Predictions of a model fitted to DFT for materials that may not exist (not simulated directly).

amorphous SiO2/HfO2 with an oxide layer of 75% Nb and 25% Tb by ML-r2SCAN (remark: a learned potential made the glass; this method failed a lab check; the HfO2 is largely crystalline) -> shift in threshold voltage -0.17 V
amorphous La45Al37Hf18 oxynitride with 26% N by ML-r2SCAN with HSE06's shift (remark: a learned potential made the glass; this method failed a lab check) -> estimated Tauc optical gap 3.8 eV
V2Fe3Ni4Pt4Rh8 (P4mm) by ML-r2SCAN -> intraband plasma frequency 3.9 eV
Ba2Au (P42/mnm), (212) surface by ML-PBEsol -> work function φ 2.4 eV
BaAu3Al2 (C2/m) by ML-r2SCAN -> shear modulus of elasticity 24 GPa
monolayer WSi2N4 on Ru(10-10) by ML-r2SCAN+rVV10 with HSE06 band edges (remark: this method failed a lab check) -> φBn 0.6 eV
CoNi3Au4 (I4/mmm) by ML-r2SCAN -> intraband plasma frequency 5.1 eV
SnAu₂BaO₄(010) surface (Pban) by ML-r2SCAN -> ionization potential 3.7 eV
Ga₃OF₇ (C2) by ML-r2SCAN -> estimated band-gap energy 4.4 eV
HgHoCsSe₃ (Cmcm) by ML-r2SCAN and r2SCAN+rVV10 -> static relative permittivity 13
PtNi₂Si₆ (Immm) by ML-r2SCAN -> intraband plasma frequency 5.1 eV
Mg2Si (Fm-3m), Si migration by the interstitial mechanism, path: the easiest by ML-r2SCAN on a learned potential's paths -> migration barrier 1.2 eV
monolayer α-In2Se3 (tetrahedral In down) on In(101) by ML-r2SCAN+rVV10 -> unrelaxed work of separation W_sep 0.3 J/m²
Al₃Ti₅N (P6₃/mcm) by ML-r2SCAN -> electrical resistivity at 300 K 95 micro-ohm cm
AuPt on amorphous HfSiO4 by ML-r2SCAN (remark: a learned potential made the glass; this method failed a lab check) -> effective work function 5.3 eV
Bi₃GdO₆ (Pmma) by ML-GW (G₀W₀@r2SCAN) -> estimated band-gap energy 3.1 eV
Sc₆N₂I₇ (C2/m) by ML-r2SCAN+rVV10 -> estimated band-gap energy 0.0 eV
SnZn₃PN₅ (P2₁), Sn-site Fe (FeSn) by an ML model of the study of a defect (r2SCAN+rVV10, against HSE06's band edges, with one trapped carrier's self-interaction removed) (remark: further charges may be stable) -> defect formation energy E_f (EF at midgap, most favorable chemical potentials) 1.3 eV
BaRuAs₂O₈(101̄1) surface (P3̄) by ML-r2SCAN -> ionization potential 6.2 eV
BiMg₃Sb (P3m1) by ML-HSE06 with spin-orbit coupling where it matters, over all directions -> electron effective mass m* 0.22 m₀
LuIrSn3 (I4mm) by ML-r2SCAN -> electrical resistivity at 300 K 45 micro-ohm cm
amorphous indium oxide by ML-r2SCAN+rVV10 (remark: a learned potential made the glass) -> ρ 6.9 g/cc
Ru₄V₃Nb(113) surface (P4/mmm) by an ML model of the study of adsorption in HSE06 (starting from r2SCAN's structures) -> energy of hydrogen adsorption with the Heyd–Scuseria–Ernzerhof (HSE06) functional -1.0 eV
junction between SrHf₀.₂₅Ti₀.₇₅O₃ and PbZrO₃, (001) orientation, at the in-plane lattice constant of Sr₀.₅Pb₀.₅TiO₃ by an ML model of a dielectric-dependent hybrid with spin–orbit coupling (remark: this method failed a lab check) -> conduction band offset Ec(PbZrO₃) − Ec(SrHf₀.₂₅Ti₀.₇₅O₃) 0.5 eV
a-Ge₀.₉Zr₀.₁O₂/Si heterojunction by ML-r2SCAN with hybrid band edges (remark: a learned potential made the glass; this method failed a lab check) -> conduction-edge offset (barrier for electrons) 0.8 eV
amorphous tin titanium zinc oxide (Ti/(Sn+Ti+Zn) = 0.44, Zn/(Sn+Ti+Zn) = 0.05) by ML-r2SCAN+rVV10 (remark: a learned potential made the glass) -> ρ 5.5 g/cc
junction between β-Al₀.₂₅In₀.₅Ga₁.₂₅O₃ and β-Al₀.₂₅Ga₁.₇₅O₃, (2̄01) orientation, at the in-plane lattice constant of β-Al₀.₅Ga₁.₅O₃ by an ML model of a dielectric-dependent hybrid with spin–orbit coupling (remark: this method failed a lab check) -> valence band offset Ev(β-Al₀.₂₅In₀.₅Ga₁.₂₅O₃) − Ev(β-Al₀.₂₅Ga₁.₇₅O₃) 0.4 eV
Rh7Zn (Fm-3m) by ML-r2SCAN -> ΔEf -0.1 eV/atom
Hf₂SbAs (P6₃/mmc) by ML-r2SCAN -> shear modulus of elasticity 67 GPa
SiB₃(110) on top of TiO₂(101) [I4₁/amd] by ML-r2SCAN+rVV10 with HSE06 band edges -> valence band offset Ev(SiB₃) − Ev(TiO₂) 2.6 eV
IrCsTe₂ (R3̄m) by ML-r2SCAN+rVV10 -> effective mass of a hole (m*h) 0.9 m₀
Hf8Pd3Ag (P4/mmm) by ML-r2SCAN -> intraband plasma frequency 3.8 eV